# Output of a DFT surrogate for materials that may not exist (not calculations)

Within ML-DFT (r2SCAN), BaNa2SnS4 (space group I222) is found to have a stiffness coefficient c11 of 58 GPa.
Y8Ti2P3Se4N3 (space group No. 166) was studied in ML-DFT (r2SCAN), where its transverse sound velocity equals 3.6 km/s.
Within ML-r²SCAN+rVV10, amorphous Ag0.51Se0.35Sb0.14 (remark: a learned potential made the glass) is found to have an average CN of 6.
YPuAg3Bi5O17 (space group C2) was studied in ML-DFT (r2SCAN), where its longitudinal wave speed c_L equals 4.0 km/s.
Fe14H18Cl2Se2 (space group No. 5) was studied in ML-r²SCAN+rVV10, where its atomization energy per atom equals 3.4 eV atom⁻¹.
Cmc21 ZrGeTe4(010)/P-3m1 Ge2Sb2Te5(0001) was studied in ML-r²SCAN+rVV10 with HSE06 band edges, where its conduction band step from the substrate to the film equals 0.3 eV.
Within ML-DFT (r2SCAN), SrPdAg3 (space group P21/m) is found to have an electronic DOS g(E_F) of 0.32 per eV per atom.
Sr2Ir3Ca6 (space group P-62m) was studied in ML-DFT (r2SCAN), where its absorption cross section per unit volume of a small sphere in water from 400 to 700 nm equals 21 μm²/μm³.
Sr2Ca2MgCd4S9 (space group P-1) was studied in ML-DFT (r2SCAN), where its max. polar LO freq. equals 342 cm^-1.
Within ML-DFT (r2SCAN), ScSiP2 (space group No. 141) (remark: probably metallic, and in good metals electrons carry most of the heat) is found to have a κ_min of 1.3 W/(m·K).
TiMg3Y (space group No. 11) was studied in ML-DFT (r2SCAN), where its stiffness coefficient c33 equals 93 GPa.
Y2Rh2Ga (space group No. 64) was studied in ML-DFT (r2SCAN), where its interband contribution to ε_2 at 3 eV equals 14.